Surrogate-model predictions

| compound | space group | system | method | migration barrier [eV] |
|---|---|---|---|---|
| diamond-cubic carbon | - | Mn hopping between interstitial positions, +2 charge state | ML-estimated HSE | 1.97 |
| zinc selenide | - | S hopping between interstitial positions, +2 charge state | ML-predicted HSE | 0.89 |
| ZnO | P63mc | Mn migration by the vacancy mechanism, wurtzite, on Zn's site, paired with a vacancy of Zn, charge +3 | ML-estimated r²SCAN | 1.96 |
| monoclinic zirconia | - | Cr hopping between interstitial positions, +2 charge state | surrogate HSE | 2.71 |
| SiC | F-43m | Fe migration by the vacancy mechanism, 3C, on Si's site, paired with a vacancy of Si, charge -2 | ML-r²SCAN | 3.87 |
| zinc telluride | - | Ti hopping between interstitial positions, +4 charge state | ML-estimated r²SCAN | 1.42 |
| bixbyite scandium oxide | - | vacancy-assisted diffusion of substitutional Fe on Sc sites, -2 charge state | surrogate r²SCAN | 2.4 |
| polar orthorhombic hafnium oxide | - | Mn hopping between interstitial positions, +1 charge state | surrogate r²SCAN | 2.35 |
| rhombohedral yttrium oxyfluoride | - | P hopping between interstitial positions, +3 charge state | ML-estimated r²SCAN | 1.62 |
| gallium antimonide | - | vacancy-assisted diffusion of substitutional La on Ga sites, +3 charge state | ML-HSE | 2.12 |
| β-gallium oxide | - | vacancy-assisted diffusion of substitutional Nb on Ga sites, -2 charge state | surrogate r²SCAN | 2.41 |
| wurtzite beryllium oxide | - | Hf hopping between interstitial positions, +1 charge state | ML-predicted r²SCAN | 1.92 |
| fluorite-type calcium fluoride | - | vacancy-assisted diffusion of substitutional Sc on Ca sites, -1 charge state | ML-HSE | 2.34 |
| ZrSiO4 | I41/amd | C migration by the interstitial mechanism, zircon-type, charge -2 | ML-r²SCAN | 1.29 |
| θ-alumina | - | Co hopping between interstitial positions, +2 charge state | estimated r²SCAN | 0.47 |
| aluminum nitride | - | Cd hopping between interstitial positions, neutral | ML-estimated r²SCAN | 0.85 |